Machine-learning estimates, not calculations

Q: What does ML-predicted r2SCAN+rVV10 give for a film of Nb$_2$Se(100) on barium orthoplumbate (110) (remark: this method failed a lab check: work of separation)?
A: The W$_{sep}$ is 2.1 J/m².

Q: What does ML-predicted r2SCAN+rVV10 give for a film of PtAl(100) on tantalum hemicarbide (0001)?
A: The W$_{sep}$ is 4.2 J/m².

Task: estimate the ML-predicted r2SCAN+rVV10 result for R-3m PdCoO2(01-15) on Pm-3m NiAl(110).
Answer: W$_{sep}$ 2.9 J/m²

Q: What does ML-predicted r2SCAN+rVV10 give for P4/mbm V3B2(100) on Pbam Bi2Al4O9(010) (remark: this method failed a lab check: work of separation)?
A: The W$_{sep}$ is 2.4 J/m².

Task: estimate the ML-predicted r2SCAN+rVV10 result for a film of niobium diarsenide (001) on dititanium nitride (110).
Answer: W$_{sep}$ 4.5 J/m²

Q: What does ML-predicted r2SCAN+rVV10 give for a film of disilicon dinitride oxide (110) on dicalcium silicide (001)?
A: The W$_{sep}$ is 2.1 J/m².

Q: What does ML-predicted r2SCAN+rVV10 give for R-3m As(0001) on I4/mcm Ta2Ni(110)?
A: The W$_{sep}$ is 3.3 J/m².

Task: estimate the ML-predicted r2SCAN+rVV10 result for barium(110) in contact with gallium nitride (11−20) (wurtzite structure) (remark: this method failed its lab check).
Answer: W$_{sep}$ 1.5 J/m²